Crystal & Theory & Interface energy [J/m²] \\
\hline
Hf$_{3}$Rh$_{5}$/3C-SiC(110) Schottky junction & ML-DFT-r2SCAN & 1.84 \\
YGe/InGaAs$_{2}$(001) Schottky junction & ML-DFT-r2SCAN & -0.53 \\
ScIn3 on AlSb(001) & ML-DFT-r2SCAN & 0.38 \\
LaRh$_{3}$/GaP(001) Schottky junction & ML-DFT-r2SCAN & -0.65 \\
Hf5Ga3 on β-Ga2O3(010) & ML-DFT-r2SCAN & -1.04 \\
V$_{2}$C/β-Ga$_{2}$O$_{3}$(100) Schottky junction & ML-DFT-r2SCAN & 0.39 \\
Lu$_{5}$Si$_{3}$/4H-SiC(0001) Schottky junction & ML-DFT-r2SCAN & 1.66 \\
ScNiSi on Ge(110) & ML-DFT-r2SCAN & 0.52 \\
K/3C-SiC(001) Schottky junction & ML-DFT-r2SCAN & 1.87 \\
NiSb$_{2}$/Cd$_{2}$SeTe(001) Schottky junction & ML-DFT-r2SCAN & 0.76 \\
Nb$_{2}$AlC/AlGaN$_{2}$(0001) Schottky junction & ML-DFT-r2SCAN & -0.69 \\
RhBi$_{2}$/AlSb(110) Schottky junction & ML-DFT-r2SCAN & 0.45 \\
Hf$_{3}$Si$_{2}$/AlN(10-10) Schottky junction & ML-DFT-r2SCAN & 2.13 \\
Y$_{5}$Si$_{3}$/diamond(001) Schottky junction & ML-DFT-r2SCAN & 3.45 \\
Mg2Er on SiGe(110) & ML-DFT-r2SCAN & -0.60 \\
Hf$_{4}$CuSi$_{4}$/BAs(001) Schottky junction & ML-DFT-r2SCAN & 0.99 \\
Os on AlN(10-10) & ML-DFT-r2SCAN & 3.78 \\
HfRu/InAlAs$_{2}$(001) Schottky junction & ML-DFT-r2SCAN & 0.99 \\
LuB$_{2}$/diamond(111) Schottky junction & ML-DFT-r2SCAN & 3.26 \\
CuGa$_{2}$/CdSe(000-1) Schottky junction & ML-DFT-r2SCAN & 0.43 \\
NiAs/3C-SiC(001) Schottky junction & ML-DFT-r2SCAN & 1.39 \\
Ti/3C-SiC(001) Schottky junction & ML-DFT-r2SCAN & 0.26 \\
CoGa/InAlAs$_{2}$(001) Schottky junction & ML-DFT-r2SCAN & 0.92 \\
In/β-Ga$_{2}$O$_{3}$(100) Schottky junction & ML-DFT-r2SCAN & 0.70 \\